- Bi<sub>4</sub>Pd<sub>5</sub> [C2/m]: ML-r²SCAN predicted band gap 0.0 eV
- CaSbO2At [Cmcm]: ML-DD-RSH-CAM predicted band gap 3.7 eV
- PtTe<sub>2</sub>/AlP(001) Schottky junction: ML-r²SCAN interface energy 0.7 J/m²
- Al<sub>2</sub>MgBaGe<sub>4</sub>O<sub>12</sub> [Cmm2]: ML-r²SCAN electron effective mass 0.9 m_e
- glassy Si<sub>17</sub>As<sub>25</sub>Te<sub>21</sub>Se<sub>37</sub>: ML-r2SCAN+rVV10 (remark: a learned potential made the glass) Young's modulus 15 GPa
- β-Al<sub>1.25</sub>In<sub>0.25</sub>Ga<sub>0.5</sub>O<sub>3</sub>–β-(Al<sub>x</sub>Ga<sub>1−x</sub>)<sub>2</sub>O<sub>3</sub> (x = 0.75) heterointerface, pseudomorphic on β-Ga<sub>2</sub>O<sub>3</sub>(001): an ML model of a dielectric-dependent hybrid + spin-orbit coupling (remark: this method failed a lab check) electron barrier from the first layer into the second 0.6 eV
- Ir<sub>2</sub>Si/GaN(0001) Schottky junction: ML-r²SCAN interface energy 1.4 J/m²
- glassy Si<sub>0.86</sub>Al<sub>0.14</sub>O<sub>1.681</sub>N<sub>0.166</sub>: ML-r²SCAN (remark: a learned potential made the glass) formation energy -2.7 eV/atom
- NaTaO<sub>3</sub>–K<sub>x</sub>Ag<sub>1−x</sub>TaO<sub>3</sub> (x = 0.5) heterointerface, pseudomorphic on LaScO<sub>3</sub>(001): an ML model of a dielectric-dependent hybrid + spin-orbit coupling (remark: this method failed a lab check) hole barrier from the first layer into the second -0.2 eV
- glassy Si<sub>0.41</sub>Ta<sub>0.36</sub>Sc<sub>0.23</sub>O<sub>1.377</sub>N<sub>0.459</sub>: ML-r²SCAN (remark: a learned potential made the glass) predicted gap with tail states 2.9 eV
- Ga/4H-SiC(000-1) Schottky junction: ML-r2SCAN with HSE06 band edges (remark: this method failed a lab check) electron barrier 2.4 eV
- C8H24HgPSi2 [P-1]: ML-r2SCAN+rVV10 formation energy -0.1 eV/atom
- NbBi<sub>15</sub>Ca<sub>24</sub>O<sub>64</sub> [R3m]: ML-r²SCAN formation energy -2.1 eV/atom
- UTi<sub>3</sub>O<sub>8</sub> [P2/m], (10-2) face: ML-r2SCAN+rVV10 work function 4.7 eV
- Sn<sub>2</sub>BaRb<sub>2</sub>Te<sub>2</sub>S<sub>2</sub> [C2/m]: ML-r2SCAN+rVV10 electron effective mass 0.4 m_e
- orthorhombic Zn<sub>2</sub>SnO<sub>4</sub>(101) [spinel (111)] on an orthorhombic AlInN<sub>2</sub>(100) [wurtzite (11-20)] substrate, fit 2: ML-r2SCAN+rVV10 with HSE06 band edges valence offset (film less substrate) -1.5 eV
- K2BiF5 [Pnma], F vacancy: ML-HSE (remark: further charges may be stable) transition level above valence band (+1/0) 4.1 eV
- orthorhombic inverse perovskite Sr<sub>3</sub>SiO, (001) face: ML-r²SCAN ionization potential 1.9 eV
- Y<sub>2</sub>Te<sub>2</sub>S [Ibam]: ML-r2SCAN+rVV10 hole mass 0.4 m_e
- SrCuPbO4 [P-1]: ML-r2SCAN+U formation energy -1.6 eV/atom
- ZnSr<sub>3</sub>Ge<sub>2</sub>O<sub>8</sub> [P-3m1], (0001) face, from the bulk band edges: ML-HSE ionization potential 6.0 eV
- Ti<sub>2</sub>AlN/GaP(110) Schottky junction: ML-r²SCAN interface energy -0.5 J/m²
- C<sub>10</sub>H<sub>15</sub>Cl [P-1]: ML-r²SCAN shear modulus 4.7 GPa
- 1L Sb<sub>2</sub>Te<sub>3</sub> supported on Pd(110): ML-r2SCAN+rVV10 with HSE06 band edges (remark: this method failed a lab check) electron barrier 0.1 eV